Machine-learning estimates, not calculations

crystal	space group	case	method	remark	result
4H-SiC	-	P-on-Si substitution immediately neighbouring Te substituting for Si	ML-HSE06	-	stabilization energy of the pair in P_Si(+1) + Te_Si(0) + 2 e⁻ → P_Si–Te_Si(-1) 0.42 eV
Sc2O3	-	C_int in charge state 0, bixbyite	ML-r2SCAN	-	migration barrier 2.16 eV
zinc-blende GaP	F-43m	Ga on P's site next to Ti on Ga's site	ML-estimated HSE06	-	binding energy, neutral complex from neutral partners 1.11 eV
beta-Ga2O3	-	Ta on Ga's site next to Ti on Ga's site	ML-estimated HSE06	shallow levels aren't counted	thermodynamic charge transition level (+1/0) from the valence band 3.91 eV
Hf0.5Zr0.5O2 in hafnia's polar orthorhombic form, with Hf and Zr in alternate (001) planes	-	Ge at a Hf site next to interstitial Fe	ML-estimated HSE06	shallow levels aren't counted	+1/0 level, VBM-referenced 3.6 eV
polar orthorhombic HfO2	-	N_O-Te_O complex	surrogate HSE06	shallow levels aren't counted	transition level for +1/-1 relative to the VBM 2.69 eV
wurtzite GaN	P63mc	Ca on Ga's site next to Ge on Ga's site	ML-estimated HSE06	-	binding energy with pair and constituents neutral 3.27 eV
Y2O3	Ia-3	interstitial Ti diffusion, bixbyite, charge 0	ML-r2SCAN	-	rate-limiting migration barrier 1.56 eV
monoclinic ZrO2	-	complex of selenium substituting for oxygen and substitutional yttrium on the zirconium sublattice	estimated HSE06	shallow levels aren't counted	transition level above valence band (+3/+1) 1.12 eV
bulk hexagonal BN	-	single Si atom replacing N adjacent to substitutional Cl on the N site	ML-estimated HSE06	shallow levels aren't counted	transition level below conduction band (+1/0) 1.17 eV
bixbyite In2O3	-	1NN complex of the O interstitial with substitutional Si on the O site	ML-estimated HSE06	-	binding energy (positive if they attract) (Fermi level at mid-gap) 3.32 eV
alpha-Al2O3	-	Ca_Al substitution next to a Ni interstitial	ML-HSE06	-	binding energy (positive if they attract) (Ca_Al(-1) + Ni_i(-1) → Ca_Al–Ni_i(-2)) 0.09 eV
β-Si3N4	P63/m	nearest-neighbour configuration of Sc occupying one Si site and C occupying one N site	surrogate HSE06	shallow levels aren't counted	transition level below conduction band (+3/+2) 5.73 eV
TaN	P-6m2	N-site Ge with an adjacent N vacancy, WC-type	ML-predicted r2SCAN	-	migration barrier 5.3 eV
silicon	-	substitutional Se on the Si sublattice paired with a Co atom at an interstitial site	surrogate HSE06	-	binding energy (positive if they attract) (Fermi level at the conduction band's bottom) 0.63 eV
MoS2	P63/mmc	vanadium migration by the interstitial mechanism, bulk 2H, charge 0	ML-estimated r2SCAN meta-GGA	-	migration barrier 1.34 eV
diamond	-	N substituting for C beside a Mo atom occupying a C site	estimated HSE06	shallow levels aren't counted	ε(+1/0) referenced to the valence band edge 3.39 eV
2H-AlN	-	Mn at an Al site paired with a Cr atom at an interstitial site	estimated HSE06	shallow levels aren't counted	ε(+1/0) above the valence band maximum 2.4 eV
LiTaO3	R3c	interstitial Fe diffusion, rhombohedral, charge +1	estimated HSE06	-	energy barrier for diffusion (excluding formation) 1.19 eV
zinc-blende GaSb	F-43m	N on Sb's site next to interstitial vanadium (V, which isn't a vacancy)	estimated HSE06 hybrid DFT	-	association energy (energy cost of separating the pair) for EF at midgap 0.4 eV
zinc-blende GaAs	-	1NN complex of the O-on-As substitution with the Na-on-Ga substitution	surrogate HSE06	-	pair binding energy at total charge 0 1.82 eV
hafnon (HfSiO4)	-	Ge_Si-Mn_Si pair	surrogate HSE06	-	defect-pair binding energy for Ge_Si(0) + Mn_Si(-1) → Ge_Si–Mn_Si(-1) 0.03 eV
zinc-blende ZnS	-	Ti interstitial carrying total charge +1	estimated HSE06	-	long-range migration barrier 1.14 eV